Cd7Mg8O16Pb (001) (space group P-1) (from the bulk band edges) was studied in ML-hybrid DFT (HSE06), where its valence band maximum below the vacuum level equals 4.43 eV.